Machine-learning estimates, not calculations

We ran ML-r2SCAN+rVV10 on IrGe4 (0001)/ZnO (0001)B (remark: this method failed a lab check: work of separation) and found that its work of separation W_sep is 2.04 J m⁻².
When Ti2AlC (0001)/CoPt (001) is calculated with ML-r2SCAN+rVV10, the work of separation W_sep is 5.44 J m⁻².
We ran ML-r2SCAN+rVV10 on Tc (0001)/Sb2Te (0001) and found that its work of separation W_sep is 1.92 J m⁻².
When Ti5Si3 (0001)/Ni3Si (111) is calculated with ML-r2SCAN+rVV10, the work of separation W_sep is 3.77 J m⁻².